Output of a DFT surrogate (not first-principles results).

compound	space group	system	theory	remark	result
BaPbY4O8	Pmc21	-	ML-DFT (r2SCAN)	-	Tr(κ_L)/3 of the isotopically pure material at 300 K (BTE, r2SCAN functional) 2.22 W/(m K)
Fe3Ga2Al2Mn3Th2(010) surface	Fddd	-	ML-DFT (r2SCAN)	-	vacuum work function 3.85 eV
amorphous In0.53Zn0.31Si0.16Ox	-	-	ML-r2SCAN+rVV10	a learned potential made the glass	density (d) 5.82 g cm⁻³
Si6Hg2Te5P2Se5	Cmm2	temperature: 300 K	ML-r2SCAN+rVV10	-	k_L (no isotope scattering) 0.78 W/(m K)
Ba3GaTiN4	P-1	(10-1) surface, from the bulk band edges	ML-DFT (r2SCAN)	-	ionisation energy 1.82 eV
indium oxide (110) on top of indium arsenide (110)	-	-	ML-r2SCAN+rVV10 with HSE06 band edges	-	valence-band edge of the film above that of the substrate -2.32 eV
Al3Cu8Ir5	Pmmm	-	ML-DFT (r2SCAN)	-	bulk elastic modulus 211 GPa
Ag3PdLa4	P4/mmm	-	ML-DFT (r2SCAN)	-	formation energy per atom -0.38 eV/atom
Mg6ScN8(100) surface	Fm-3m	-	an ML model of the study of adsorption in HSE06+D4 (starting from r2SCAN's structures)	-	H* adsorption energy ΔE_ads (hybrid DFT, HSE06+D4) -1.85 eV
Al5LiTe8(001) surface	P-42m	-	ML-DFT (r2SCAN)	-	surface energy γ 0.26 J/m^2
ZrHf3O8	P-1	Nb substitutional on Hf (NbHf)	ML-hybrid DFT (HSE06)	further charges may be stable	acceptor ionization energy (0/−) 4.26 eV
single-layer zirconium trisulfide on an AuIn2(111) electrode	-	-	ML-r2SCAN+rVV10	-	energy per unit area to separate the interface into unrelaxed slabs 0.45 J/m^2
MoTl2O6(01-1) surface	P-1	-	ML-DFT (r2SCAN)	-	surface energy γ 0.46 J/m^2
Nb2Te10Mo3W	R3m	-	ML-DFT (r2SCAN)	-	static dielectric constant κ 17.2
amorphous As32Ge17Se31S20	-	-	an ML model of a learned potential	-	mass per unit volume 3.81 g cm⁻³
amorphous SiCNH (atomic ratio Si:C:N:H = 20:60:5:15, density 1.810 g/cm³)	-	-	ML-r2SCAN+rVV10	a learned potential made the glass	formation energy 0.31 eV/atom
Co4Fe4C	I4/mmm	-	ML-DFT (r2SCAN)	-	formation energy per atom 0.08 eV/atom
Sr6N3Br2F(01-12) surface	P-3m1	-	ML-DFT (r2SCAN)	-	ionisation energy 2.94 eV
Sb	R-3m	dilute Ru solute	ML-r2SCAN+rVV10	-	E_sol relative to the pure solute element 1.32 eV
CsKSnF6	P312	F vacancy	ML-r2SCAN with HSE06 band edges	further charges may be stable	acceptor ionization energy (0/−) 5.88 eV
non-crystalline Ca–Hf–Al–O–N (20.6 at.% Ca, 14 at.% Hf, 9.2 at.% Al, 43.8 at.% O and 12.4 at.% N)	-	-	ML-DFT (r2SCAN)	a learned potential made the glass	total dielectric constant (electronic + ionic) 14.7
solid solution of sulfur in copper at a temperature of 750 K	-	-	ML-DFT (r2SCAN)	-	intergranular segregation free energy -0.95 eV
Hg2TeI3	P21/c	-	ML-r2SCAN+D4	-	bulk elastic modulus 13.8 GPa
AgBa2Sb	Fm-3m	Mn substitutional on Sb (MnSb)	ML-hybrid DFT (HSE06)	further charges may be stable	acceptor ionization energy (0/−) 0.14 eV
Li2RhAu	F-43m	-	ML-DFT (r2SCAN)	-	bulk elastic modulus 98 GPa
amorphous aluminum strontium oxynitride (Al0.73Sr0.27O0.959N0.271)	-	-	ML-DFT (r2SCAN)	a learned potential made the glass	total dielectric constant (electronic + ionic) 10.3
ScMn6Sn6	P6/mmm	-	ML-DFT (r2SCAN)	-	ω_p 3.17 eV
PdBaK2F6	I4/mmm	-	ML-DFT (r2SCAN)	-	electron effective mass 10.5 m_0
Sc2GaN3	P-3m1	neutral N vacancy, N-rich	ML-DFT (r2SCAN)	-	E_f 2.70 eV
Pd3Cu2Ba2O10(100) surface	Cmce	-	ML-DFT (r2SCAN)	-	surface energy γ 0.89 J/m^2
amorphous Ti0.47W0.36Hf0.17Ox	-	-	ML-r2SCAN+rVV10	a learned potential made the glass	density (d) 5.59 g cm⁻³
RhYSb	F-43m	-	ML-r2SCAN+rVV10	-	shear modulus 42.0 GPa